Machine-learning estimates, not calculations

When a S_O substitution paired with a Ni interstitial in monoclinic HfO2 is calculated with ML-estimated HSE06, the association energy for S_O(0) + Ni_i(-1) → S_O–Ni_i(-1) is 0.72 eV.
When lithium in place of one aluminum atom paired with silicon on the aluminum site in α-Al2O3 (space group R-3c) is calculated with ML-predicted HSE06, the binding energy (positive if they attract) (Li_Al(0) + Si_Al(+1) → Li_Al–Si_Al(+1)) is 0.48 eV.
We ran ML-predicted HSE06 on Hf replacing a Si atom next to Zr substituting for Si in β-Si3N4 and found that its pair binding energy at total charge +1 is 0.06 eV.
When the Nb_W-Li_i complex in 2H-WSe2 (space group P63/mmc) is calculated with surrogate HSE06, the neutral complex dissociation energy is 1.85 eV.
When the 1NN complex of an interstitial F atom with substitutional Ti on the Ce site in fluorite CeO2 is calculated with estimated HSE06, the binding energy (attraction positive) for Ti_Ce(0) + F_i(0) → Ti_Ce–F_i(0) is 0.68 eV.
We ran ML-estimated HSE06 on a nearest-neighbor pair of Sb on the In site and a P atom occupying an In site in zinc-blende InP and found that its binding energy (positive if they attract) (P_In(0) + Sb_In(+1) → P_In–Sb_In(+1)) is 0.45 eV.
We ran ML-HSE06 on a single Sc atom replacing Ga and Hf at a site normally held by In side by side in crystalline InGaZnO4, with Ga and Zn ordered in rows and found that its binding energy (Fermi level at mid-gap) is 0.12 eV.
We ran estimated HSE06 on the O_i defect and interstitial Li side by side in wurtzite GaN (space group P63mc) and found that its complex binding energy with E_F at the valence band's top is 0.17 eV.
When a complex of germanium in place of one beryllium atom and a niobium atom occupying a beryllium site in wurtzite BeO is calculated with ML-predicted HSE06, the association energy for Ge_Be(0) + Nb_Be(-1) → Ge_Be–Nb_Be(-1) is 1.6 eV.
When Ga on Ge's site next to interstitial H in SiGe, ordered as zinc blende (the real alloy is random) is calculated with estimated HSE06, the reaction energy gain for Ga_Ge(-1) + H_i(-1) → Ga_Ge–H_i(-2) is -0.33 eV.
When the Sr_Ca-Te_F pair in CaF2 (space group Fm-3m) is calculated with ML-HSE06, the association energy for Sr_Ca(0) + Te_F(+2) → Sr_Ca–Te_F(+2) is 0.55 eV.
When substitutional yttrium on the molybdenum sublattice beside a C_S substitution in 2H-MoS2 is calculated with surrogate HSE06, the energy released by the reaction C_S(-1) + Y_Mo(-1) → C_S–Y_Mo(-2) is 0.37 eV.
We ran surrogate HSE06 on the first-neighbour pair formed by substitutional Sb on the Zr site and the Ta-on-Zr substitution in monoclinic ZrO2 (space group P21/c) and found that its neutral binding energy is 1.58 eV.
We ran surrogate HSE06 on the La_Ga-Sr_Ga complex in beta-Ga2O3 (space group C2/m) and found that its pair binding energy at total charge -1 is 0.12 eV.
We ran surrogate HSE06 on a missing Ga atom beside Ta on the Ga site in zinc-blende GaSb and found that its energy released by the reaction Ta_Ga(0) + v_Ga(-1) → Ta_Ga–v_Ga(-1) is 0.18 eV.
When substitutional C on the Zn sublattice next to a Li atom at an interstitial site in zinc-blende ZnS is calculated with ML-HSE06, the binding energy with the Fermi level at mid-gap is 0.86 eV.